At the ML-PBEsol level, Y5AuSn3 [P63/mcm] shows an intrinsic resistivity at 300 K of 106 micro-ohm cm.

According to ML-r2SCAN, La5Ni6 [Cmmm, orthorhombic] has an intrinsic resistivity at 300 K of 81 micro-ohm cm.

At the ML-r2SCAN level, DyGeNi [Pnma, orthorhombic] shows an intrinsic resistivity at 300 K of 42.2 micro-ohm cm.

At the ML-PBEsol + spin-orbit coupling level, Ca5Sr6Y5Zn2 [P6/mmm, hexagonal] shows an intrinsic resistivity at 300 K of 122 micro-ohm cm.

According to ML-r2SCAN, CaMg6N5Ti5 [I4mm, tetragonal] has an intrinsic resistivity at 300 K of 20.7 micro-ohm cm.

According to ML-PBEsol, Al2Tb [P6/mmm, hexagonal] has an intrinsic resistivity at 300 K of 21.4 micro-ohm cm.

At the ML-PBEsol + spin-orbit coupling level, Cu4Al3 [P6/mmm] shows an intrinsic resistivity at 300 K of 7.7 micro-ohm cm.

According to ML-r2SCAN, Al12Ni [Im-3, cubic] has an intrinsic resistivity at 300 K of 9.2 micro-ohm cm.

At the ML-r2SCAN level, GaLiSi [P4/nmm, tetragonal] shows an intrinsic resistivity at 300 K of 39.1 micro-ohm cm.

At the ML-r2SCAN level, Al9CaNi3 [R32, rhombohedral] shows an intrinsic resistivity at 300 K of 12.2 micro-ohm cm.

At the ML-PBEsol level, InNTiZr [P6_3mc, hexagonal] shows an intrinsic resistivity at 300 K of 31.4 micro-ohm cm.

According to ML-PBEsol + spin-orbit coupling, Mn2Au8Zn [C2/m] has an intrinsic resistivity at 300 K of 16.4 micro-ohm cm.

According to ML-r2SCAN, As3SY4 [I4/mmm, tetragonal] has an intrinsic resistivity at 300 K of 18.0 micro-ohm cm.

At the ML-PBEsol level, CaCo2Ge2 [P4/nmm, tetragonal] shows an intrinsic resistivity at 300 K of 44.8 micro-ohm cm.

At the ML-r2SCAN level, AgFe4Pt5 [P4/mmm, tetragonal] shows an intrinsic resistivity at 300 K of 6.2 micro-ohm cm.

At the ML-PBEsol + spin-orbit coupling level, LaAg2Zn2 [I4/mmm] shows an intrinsic resistivity at 300 K of 28.7 micro-ohm cm.

At the ML-r2SCAN level, NiB7 [Fm-3m] shows an intrinsic resistivity at 300 K of 27.0 micro-ohm cm.

According to ML-PBEsol, LaNiHf2N4 [Cmcm] has an intrinsic resistivity at 300 K of 99 micro-ohm cm.

According to ML-PBEsol, MnPtSi [P6_3/mmc, hexagonal] has an intrinsic resistivity at 300 K of 29.8 micro-ohm cm.

According to ML-r2SCAN, Ba2O6RuTa [P6_3mc, hexagonal] has an intrinsic resistivity at 300 K of 86 micro-ohm cm.

According to ML-r2SCAN, As3Ge2NiY3 [P-62m, hexagonal] has an intrinsic resistivity at 300 K of 53 micro-ohm cm.

According to ML-r2SCAN, AgAlGa5Si5Y4 [P321, trigonal] has an intrinsic resistivity at 300 K of 39.2 micro-ohm cm.

At the ML-r2SCAN level, HfN3Zr2 [Pnnm, orthorhombic] shows an intrinsic resistivity at 300 K of 29.0 micro-ohm cm.

At the ML-r2SCAN level, Co2H18Ni4Ti3 [I4mm, tetragonal] shows an intrinsic resistivity at 300 K of 39.7 micro-ohm cm.

At the ML-r2SCAN level, Ge4PdW2 [Cmcm, orthorhombic] shows an intrinsic resistivity at 300 K of 60 micro-ohm cm.

At the ML-PBEsol level, MgTaAl4Ag2Pd6 [P3] shows an intrinsic resistivity at 300 K of 24.2 micro-ohm cm.

At the ML-r2SCAN level, BeN2Zn3Zr4 [R3m, rhombohedral] shows an intrinsic resistivity at 300 K of 57 micro-ohm cm.

At the ML-PBEsol level, Ga3NiO3 [P-3m1, trigonal] shows an intrinsic resistivity at 300 K of 16.4 micro-ohm cm.

According to ML-r2SCAN, Ga2Si9Zr5 [P2_1/c, monoclinic] has an intrinsic resistivity at 300 K of 34.8 micro-ohm cm.

At the ML-r2SCAN level, MnCo3Ga4 [P4/mmm] shows an intrinsic resistivity at 300 K of 12.7 micro-ohm cm.

At the ML-r2SCAN level, Bi3C5Se2Zr15 [I4/m, tetragonal] shows an intrinsic resistivity at 300 K of 84 micro-ohm cm.

According to ML-r2SCAN, CoO2Sn [R-3m, rhombohedral] has an intrinsic resistivity at 300 K of 7.5 micro-ohm cm.